At the ML-r²SCAN+rVV10 shifted to the HSE06 gap level, GaLa5Te8 [I-4, tetragonal] shows a refractive index at 589 nm (E ⊥ c) of 4.3. According to ML-r²SCAN shifted to the HSE06 gap, Zn2GaPN4 [I-4] has a refractive index at 589 nm (E ⊥ c) of 2.2. At the ML-r²SCAN+U shifted to the HSE06 gap level, FeZn2SbSe6 [R3, rhombohedral] shows a refractive index at 589 nm (E ⊥ c) of 3.3. At the ML-r²SCAN+rVV10 shifted to the HSE06 gap level, BiRbSe2 [R-3m, rhombohedral] shows a refractive index at 589 nm (E ⊥ c) of 3.7. At the ML-r²SCAN+U shifted to the HSE06 gap level, GaZnAgF6 [P4_2nm, tetragonal] shows a refractive index at 589 nm (E ⊥ c) of 1.5. At the ML-r²SCAN+rVV10 shifted to the HSE06 gap level, CdTlSbCl6 [P312, trigonal] shows a refractive index at 589 nm (E ⊥ c) of 2.1. According to ML-r²SCAN shifted to the HSE06 gap, CuTlCs2F6 [I4/mmm, tetragonal] has a refractive index at 589 nm (E ⊥ c) of 1.9. According to ML-r²SCAN shifted to the HSE06 gap, PuYO4 [R-3m, rhombohedral] has a refractive index at 589 nm (E ⊥ c) of 2.6. At the ML-r²SCAN+rVV10 shifted to the HSE06 gap level, TlNbO3 [R-3] shows a refractive index at 589 nm (E ⊥ c) of 2.3. According to ML-r²SCAN+rVV10 shifted to the HSE06 gap, HoRbSe2 [R-3m, rhombohedral] has a refractive index at 589 nm (E ⊥ c) of 2.4. At the ML-r²SCAN+rVV10 shifted to the HSE06 gap level, In2ZnSe4 [I-4, tetragonal] shows a refractive index at 589 nm (E ⊥ c) of 2.9. According to ML-r²SCAN shifted to the HSE06 gap, SnBeCu2Te4 [I-42m, tetragonal] has a refractive index at 589 nm (E ⊥ c) of 2.9. At the ML-r²SCAN shifted to the HSE06 gap level, LiGeBO4 [I-4] shows a refractive index at 589 nm (E ⊥ c) of 1.7. At the ML-r²SCAN shifted to the HSE06 gap level, YSeF [P4/nmm] shows a refractive index at 589 nm (E ⊥ c) of 2.7. According to ML-r²SCAN shifted to the HSE06 gap, RaPdF6 [R-3m] has a refractive index at 589 nm (E ⊥ c) of 1.7. At the ML-r²SCAN shifted to the HSE06 gap level, Na2HgGeSe4 [I-4] shows a refractive index at 589 nm (E ⊥ c) of 2.7. According to ML-r²SCAN+rVV10 shifted to the HSE06 gap, GdLiTeS [P6_3mc, hexagonal] has a refractive index at 589 nm (E ⊥ c) of 2.8. According to ML-r²SCAN+U shifted to the HSE06 gap, MnZnF6 [R-3, rhombohedral] has a refractive index at 589 nm (E ⊥ c) of 1.7. According to ML-r²SCAN+U shifted to the HSE06 gap, PbSbMoO6 [P4_2nm, tetragonal] has a refractive index at 589 nm (E ⊥ c) of 2.6. At the ML-r²SCAN shifted to the HSE06 gap level, Mg3Ca4H14 [P-62m, hexagonal] shows a refractive index at 589 nm (E ⊥ c) of 2.0. According to ML-r²SCAN+rVV10 shifted to the HSE06 gap, LaBr3 [R-3, rhombohedral] has a refractive index at 589 nm (E ⊥ c) of 1.9. According to ML-r²SCAN shifted to the HSE06 gap, TlICl6 [R-3, rhombohedral] has a refractive index at 589 nm (E ⊥ c) of 2.5. At the ML-r²SCAN shifted to the HSE06 gap level, BaCsIrF6 [P-31c] shows a refractive index at 589 nm (E ⊥ c) of 1.5. According to ML-r²SCAN+rVV10 shifted to the HSE06 gap, FrNaCdSe2 [I-4m2] has a refractive index at 589 nm (E ⊥ c) of 2.4.